Surrogate-model predictions

crystal, space group, case, method, remark, transition level above valence band (0/-1) [eV]
monoclinic HfO2, P21/c, Fe on Hf's site next to interstitial Cu, ML-hybrid DFT (HSE06), shallow levels aren't counted, 3.18